Approximate values from a learned model for known or invented materials (not calculations):

Calculations on BaCaO4Si (#19) with ML-r2SCAN yield an electron DOS mass m_de of 0.51 m0.
With ML-r2SCAN+rVV10, we obtain for C6H7CdF2NO (P-1) an electron DOS mass m_de of 5.4 m0.